| compound | functional | remark | result |
|---|---|---|---|
| amorphous Te46Si36Ga18 | ML-HSE06 hybrid DFT | a learned potential made the glass | estimated gap without tail states 1.67 eV |
| amorphous Si0.42Y0.36Sc0.22O0.91N0.53 | ML-r2SCAN meta-GGA | a learned potential made the glass | estimated gap with tail states 3.24 eV |
| amorphous As49Se30S18Sb3 | ML-r2SCAN+D3 | a learned potential made the glass | estimated gap without tail states 1.66 eV |
| amorphous TiO2/Sc2O3-doped SiO2 (7.2 mol% TiO2 and 2.6 mol% Sc2O3) | ML-HSE06 hybrid DFT | a learned potential made the glass | estimated gap with tail states 5.29 eV |
| amorphous S67Ge27Si6 | ML-r2SCAN+D3 | a learned potential made the glass | estimated gap without tail states 2.40 eV |
| amorphous As38Se37Ge15S10 | ML-HSE06 hybrid DFT | a learned potential made the glass | estimated gap without tail states 2.10 eV |
| amorphous Y0.43Si0.36Al0.21O1.33N0.23 | ML-HSE06 hybrid DFT | a learned potential made the glass | estimated gap with tail states 4.65 eV |
| amorphous Se60Si28Ga12 | ML-HSE06 hybrid DFT | a learned potential made the glass | estimated gap without tail states 2.69 eV |